Learned estimates of DFT results (not calculations).

We ran ML-r2SCAN on K2NiNp3O12 [C2/m] (at 300 K) and found that its isotopically pure lattice thermal conductivity is 1.94 W m⁻¹ K⁻¹. We ran ML-r2SCAN on orthorhombic Cs2Ni2W3O12 [Pca2_1] and found that its K_0 is 63 GPa. When Sr2ScAl2GaS8 [Cmc21] is calculated with ML-DD-r²SCANH with spin-orbit coupling, the estimated bandgap energy is 4.06 eV. When dilute-limit Cu incorporation in hexagonal C [P6_3/mmc] is calculated with ML-r²SCAN+rVV10, the solution energy E_sol (elemental solute reference) is 6.87 eV. We ran ML-r²SCAN+rVV10 on H13S15IO5 [R-3] and found that its hole effective mass m_h* is 8.0 m₀. We ran ML-r2SCAN on amorphous Fe75Cu20C5 (at.%) (remark: a learned potential made the glass) and found that its ΔE_f is 0.19 eV/atom. We ran ML-r2SCAN on orthorhombic Zr2Al3GaFe4Pb (110) [Amm2] and found that its WF is 4.16 eV. When monoclinic ZnTeO4 [P2/c] is calculated with ML-r2SCAN, the average lattice thermal conductivity κ_L at 300 K without isotope scattering (Boltzmann transport equation, r2SCAN) is 6.1 W m⁻¹ K⁻¹. When amorphous Ge42Sb11Se30S17 (at.%) is calculated with an ML model of a learned potential, the density is 4.48 g cm⁻³. We ran ML-r2SCAN on Sr3MgPtO6 [R-3c] and found that its average lattice thermal conductivity κ_L at 300 K without isotope scattering (Boltzmann transport equation, r2SCAN) is 5.3 W m⁻¹ K⁻¹. When monoclinic Ag2SrRuO4 [P2/c] is calculated with ML-r2SCAN, the estimated bandgap energy is 0.42 eV. When R-3m SrSn2As2(0001) on Fd-3m HfMo2(111) is calculated with ML-r²SCAN+rVV10 (remark: this method failed a lab check), the ideal work of separation is 2.48 J/m2. When triclinic Fe2ScSbS5 (112) [P-1] is calculated with ML-r²SCAN+rVV10, the E_surf is 0.57 J/m2. We ran ML-RPBE on tetragonal CaAg2AlS4 (102) [I-42m] and found that its oxygen adsorption energy calculated with the RPBE functional is 1.00 eV. We ran ML-r²SCAN+rVV10 on Na(110) [Im-3m] on NaBr(100) [Fm-3m] (remark: this method failed a lab check) and found that its ideal work of separation is 0.18 J/m2. When monolayer WSSe (Se side down) on Rh(100) is calculated with ML-r²SCAN+rVV10 with HSE06 band edges (remark: this method failed a lab check), the electron barrier height is 1.11 eV. We ran ML-r²SCAN+rVV10 with HSE06 band edges on a Sr2ZnN2(001) [I4/mmm]/Ba4As2O(001) [I4/mmm] stack and found that its VBM of Sr2ZnN2 relative to Ba4As2O is -0.34 eV. We ran ML-r2SCAN on Ge/Pt site exchange in cubic ScPt4Ge12 [Im-3] (charge: 0) and found that its formation energy of a close antisite pair is 1.41 eV. When a PbBa/amorphous Al2O3 stack is calculated with ML-r2SCAN (remark: a learned potential made the glass; this method failed a lab check), the metal gate effective work function is 3.29 eV. When IrCu5Rh4 [C2/m] is calculated with ML-r2SCAN, the formation energy from the elements is 0.04 eV/atom. When 4H-SiC covered by amorphous Ga0.7Hf0.3O1.41N0.16 is calculated with ML-r²SCAN with hybrid band edges (remark: a learned potential made the glass; this method failed a lab check), the CBM of Ga0.7Hf0.3O1.41N0.16 relative to 4H-SiC is -0.34 eV. We ran ML-HSE06 + spin-orbit coupling on the interface of GaAsSb (12.5% Sb) with Al0.25Ga0.75As0.375P0.625 on Al0.625Ga0.375P(001) (remark: this method failed a lab check) and found that its CBM of Al0.25Ga0.75As0.375P0.625 relative to GaAs0.875Sb0.125 is 0.05 eV. When rhombohedral TiAlCuRe [R3m] is calculated with ML-r2SCAN, the estimated bandgap energy is 0.00 eV. We ran ML-r²SCAN+rVV10 on monoclinic Sr6PoSe5 (20-1) [C2/m] and found that its E_surf is 0.58 J/m2.